All values below are estimates from a machine-learned model of what the named method would give, not calculations or measurements. Some random noise has been added.

In this work, the relaxed work of adhesion for the Bi(0001)/In$_2$O$_3$(110) (bixbyite type) junction incorporating 1.88 ML of sulfur (remark: not checked against measurements) at the ML-estimated r2SCAN level is 0.4 J/m^2.
What does ML-estimated r2SCAN+rVV10 give for the relaxed adhesion energy (work per area to split the interface, minimized over which surface keeps the impurity) of the CuZn(110)/Mg-terminated cubic perovskite-type KMgF$_3$(001) stack with 7.4 fluorine atoms per square nanometre between the layers (remark: this method failed a lab check: a work of adhesion's change between two substrates)? 0.7 J/m^2.
What does ML-estimated r2SCAN give for the interfacial work of separation of Ag(001) on Ti-terminated Mn5Si3-type Ti$_5$Si$_3$(0001) with 1.0e15 atoms/cm² of carbon between them (remark: not checked against measurements)? about 0.9 J/m^2.
The short answer is that the ML-estimated HSE06 overall cluster binding energy (all species neutral, positive when more stable than the fully separated parts) for the vacancy-centred MgZn2V cluster in germanium is 3.3 eV.
